Q: What does ML-DFT-r2SCAN give for triclinic TlHgGaF6 in #2?
A: The electron band mass is 1.08 m_0.

Task: estimate the ML-DFT-r2SCAN result for TiMo2Mn in Pbca.
Answer: estimated E_g 0.00 eV

Task: estimate the ML-DFT-r2SCAN result for Mn at infinite dilution in hexagonal Ti in #194.
Answer: E_sol relative to the pure solute element 0.12 eV

Q: What does ML-r²SCAN+rVV10 with HSE06 band edges give for Cmcm FeAl6(001) on P21/m V2O5(001) (remark: this method failed a lab check)?
A: The n-type barrier height is 0.20 eV.

Task: estimate the ML-r²SCAN with hybrid band edges result for gallium nitride covered by a-LaO1.29N0.14 (remark: a learned potential made the glass; this method failed a lab check).
Answer: electron injection barrier 1.16 eV

Q: What does ML-DFT-HSE06 give for monoclinic CaMgF4 in #15?
A: The electronic part of the relative permittivity (ε_el) is 2.05.

Q: What does ML-r²SCAN+rVV10 give for the (111) surface of AcTeCl in P4/nmm?
A: The surface energy γ is 0.58 J m-2.

Task: estimate the ML-DFT-r2SCAN result for amorphous As64Sc29Y7 oxide (remark: a learned potential made the glass).
Answer: energy of formation -2.46 eV/atom

Q: What does ML-r²SCAN with hybrid band edges give for gallium nitride covered by a-Ta2Zr2O9 (remark: a learned potential made the glass; this method failed a lab check)?
A: The electron injection barrier is 1.32 eV.

Task: estimate the ML-r²SCAN+rVV10 result for Hf5P4 in I4/m.
Answer: B_0 127 GPa

Q: What does ML-DFT-r2SCAN give for a (001)-oriented tetragonal CaCu2SiAs surface in #129?
A: The surface energy γ is 1.12 J m-2.

Task: estimate the ML-DFT-r2SCAN result for trigonal Ge2Si4As in #164.
Answer: electronic part of the relative permittivity (ε_el) 11.4

Task: estimate the ML-r²SCAN+rVV10 result for amorphous Zn95Ta5 oxide (remark: a learned potential made the glass).
Answer: formation energy E_f -1.67 eV/atom

Task: estimate the ML-r²SCAN+rVV10 result for rhombohedral LaGdSb2 in #166.
Answer: formation energy from the elements -1.42 eV/atom

Task: estimate the ML-DFT-r2SCAN result for Zn3Ra4 in P-1.
Answer: formation energy from the elements -0.08 eV/atom

Task: estimate the ML-DFT-HSE06 result for Y on Pd's site in Y2Pd3Se8 in Pbam (remark: further charges may be stable).
Answer: (0/+) level relative to the valence band maximum 0.81 eV